Co2InPSe6 [Pmn21, no. 31]
functional: ML-r2SCAN+rVV10
predicted bandgap: 0.51 eV

B [R-3m]
functional: ML-r2SCAN+rVV10
predicted bandgap: 1.34 eV